# Neural-network predictions for possibly hypothetical materials (not simulated directly)

amorphous Al9Te91 / ML-r²SCAN+rVV10 (remark: a learned potential made the glass) / Young's modulus 20 GPa
amorphous Al33Co31Sc22Si14 oxide / ML-r²SCAN+rVV10 (remark: a learned potential made the glass) / Young's modulus 115 GPa
a-Si0.24C0.53N0.23 (3.079 g/cc) / ML-r²SCAN+rVV10 (remark: a learned potential made the glass) / Young's modulus 348 GPa
a-Ge55Se45 / ML-r²SCAN+rVV10 (remark: a learned potential made the glass) / Young's modulus 36 GPa
amorphous Ti64Hf25Mo11 oxide / ML-r²SCAN+rVV10 (remark: a learned potential made the glass) / Young's modulus 119 GPa
amorphous Si76Y10Ge8Al6 oxide / ML-r²SCAN+rVV10 (remark: a learned potential made the glass) / Young's modulus 68 GPa
amorphous B69As21Si10 oxide / ML-r²SCAN+rVV10 (remark: a learned potential made the glass) / Young's modulus 33 GPa
a-HfO2-Ga2O3-La2O3 (19.4 mol% Ga2O3 and 5.6 mol% La2O3, balance HfO2) / ML-r²SCAN+rVV10 (remark: a learned potential made the glass) / Young's modulus 128 GPa
a-Ga2O3-ZnO-Y2O3 (24.6 mol% ZnO and 11.4 mol% Y2O3, balance Ga2O3) / ML-r²SCAN+rVV10 (remark: a learned potential made the glass) / Young's modulus 109 GPa
a-Bi2O3-Ga2O3-GeO2 (28.3 mol% Ga2O3 and 11.3 mol% GeO2, balance Bi2O3) / ML-r²SCAN+rVV10 (remark: a learned potential made the glass) / Young's modulus 52 GPa
Co84Hf9Cu7 metallic glass / ML-r2SCAN (remark: a learned potential made the glass; the modulus is about 15% above a fully relaxed glass's) / Young's modulus 149 GPa
a-Ta2O5-Sc2O3-TiO2-La2O3 (21.6 mol% Sc2O3, 19.8 mol% TiO2 and 2.7 mol% La2O3, balance Ta2O5) / ML-r²SCAN+rVV10 (remark: a learned potential made the glass) / Young's modulus 103 GPa
a-C0.59H0.41 (2.171 g/cc) / ML-r²SCAN+rVV10 (remark: a learned potential made the glass) / Young's modulus 239 GPa
a-Sb36Se29As23Te12 / ML-r²SCAN+rVV10 (remark: a learned potential made the glass) / Young's modulus 22 GPa
a-Ti0.55Si0.36Hf0.09O2 / ML-r²SCAN+rVV10 (remark: a learned potential made the glass) / Young's modulus 91 GPa
amorphous Hf46P23Zr18Al13 oxide / ML-r²SCAN+rVV10 (remark: a learned potential made the glass) / Young's modulus 110 GPa